Surrogate-model predictions

## P6/mmm BaAg5(0001) on Cmcm BaPdS2(010)
ML-predicted r2SCAN+rVV10 results
remark: this method failed a lab check: work of separation
interface separation energy: 1.12 J/m2

## Fm-3m TiC(100) on I-42d ZnGeP2(110)
ML-predicted r2SCAN+rVV10 results
remark: this method failed a lab check: work of separation
interface separation energy: 1.09 J/m2

## I4/mmm TiAl3(001) on P-4m2 AlInP2(100) [zincblende (110)]
ML-predicted r2SCAN+rVV10 results
remark: this method failed a lab check: work of separation
interface separation energy: 2.11 J/m2

## cadmium metaarsenate (10-10)/ferroelectric orthorhombic zirconia(110) stack
ML-predicted r2SCAN+rVV10 results
interface separation energy: 1.39 J/m2

## YAg(100)/V6Si5(010) stack
ML-predicted r2SCAN+rVV10 results
interface separation energy: 3.24 J/m2

## dinickel germanide (001)/RbNdS2(10-14) stack
ML-predicted r2SCAN+rVV10 results
remark: this method failed a lab check: work of separation
interface separation energy: 1.19 J/m2

## monoclinic gallium oxide (100)/SrMg2As2(10-11) stack
ML-predicted r2SCAN+rVV10 results
interface separation energy: 0.65 J/m2

## Nb(110) on YTaO4(010) (M′-fergusonite structure)
ML-predicted r2SCAN+rVV10 results
remark: this method failed a lab check: a work of adhesion's change between two substrates
work of interfacial separation per unit area: 1.53 J/m2

## Cmcm Pd3Te2(010) on Fm-3m Ag(110)
ML-predicted r2SCAN+rVV10 results
interface separation energy: 1.94 J/m2

## wurtzite copper(I) iodide (11-20)/cubic cadmium selenide (110) stack
ML-predicted r2SCAN+rVV10 results
interface separation energy: 0.23 J/m2

## tungsten monoboride (001)/YGe3(010) stack
ML-predicted r2SCAN+rVV10 results
interface separation energy: 2.91 J/m2

## Co2MnSi(111)/cadmium bromide (0001) stack
ML-predicted r2SCAN+rVV10 results
remark: this method failed a lab check: work of separation
interface separation energy: 0.6 J/m2